Ag(001) on B-ended MgB2(10−14) (aluminium diboride structure); ML-r2SCAN+rVV10 (remark: this method failed a lab check); work of separation 1.8 J/m²
film of Ni(111) on HfC(110) (rock salt structure); ML-r2SCAN+rVV10 (remark: this method failed a lab check); work of separation 4.6 J/m²
film of Ni(111) on N-ended Ta2N(0001) (ε-Fe2N structure); ML-r2SCAN+rVV10 (remark: this method failed a lab check); work of separation 2.8 J/m²
film of Ni(111) on WSi2(001) (molybdenum disilicide structure); ML-r2SCAN+rVV10 (remark: this method failed a lab check); work of separation 4.5 J/m²
Li(110) on TiO2-ended BaTiO3(001) (cubic perovskite structure); ML-r2SCAN+rVV10 (remark: this method failed a lab check); work of separation 2.2 J/m²
film of Cu(001) on Al-ended Ti2AlC(0001) (211 MAX structure); ML-r2SCAN+rVV10 (remark: this method failed a lab check); work of separation 3.4 J/m²
film of Pt(001) on SiO2(101) (α-cristobalite structure); ML-r2SCAN+rVV10 (remark: this method failed a lab check); work of separation 0.4 J/m²
Mo(110) on Ta-ended TaB2(0001) (aluminium diboride structure); ML-r2SCAN+rVV10 (remark: this method failed a lab check); work of separation 5.8 J/m²
film of Ru(0001) on V2O5(001) (shcherbinaite structure); ML-r2SCAN+rVV10 (remark: this method failed a lab check); work of separation 1.4 J/m²
film of Nb(110) on Y2SiO5(001) (X2 oxyorthosilicate structure); ML-r2SCAN+rVV10 (remark: this method failed a lab check); work of separation 1.4 J/m²
Cr(110) on MoN(0001) (δ-MoN structure); ML-r2SCAN+rVV10 (remark: this method failed a lab check); work of separation 4.6 J/m²
film of Ca(001) on BaSO4(001) (baryte structure); ML-r2SCAN+rVV10 (remark: this method failed a lab check); work of separation 0.5 J/m²
Cr(110) on IrO2(101) (rutile structure); ML-r2SCAN+rVV10 (remark: this method failed a lab check); work of separation 4.5 J/m²
film of Zn(0001) on V2C(111) (ζ-Fe2N structure); ML-r2SCAN+rVV10 (remark: this method failed a lab check); work of separation 2.7 J/m²
Rh(111) on TaN-ended TaN(0001) (ε-TaN structure); ML-r2SCAN+rVV10 (remark: this method failed a lab check); work of separation 2.9 J/m²
film of Ga(010) on B-ended W2B(001) (CuAl2 structure); ML-r2SCAN+rVV10 (remark: this method failed a lab check); work of separation 2.5 J/m²